Estimates, from a fitted model

For each compound: ML-estimated band gap [eV]; ML-estimated Debye temperature θ_D [K]; ML-estimated temperature of fusion [K]; ML-estimated thermal conductivity [W/(cm K)]
GaYSr2Te5: 1.16 186 1355 0.0075
C2/m SbI: 0.91 124 594 0.0102
P21 Ca2AsSnSe5: 1.62 216 1109 0.0073
Ag2Zr0.98Sr0.02F2Se2O6 (Cmce, #64): 3.14 257 845 0.0074
Na7Ge2N5: 2.03 424 1092 0.0434
Ba2NdNbO3.6S2.4: 2.50 299 1913 0.0168
CsKO: 2.29 161 848 0.0116
Tl4Ta2Te0.03Se10.97: 1.16 126 889 0.0053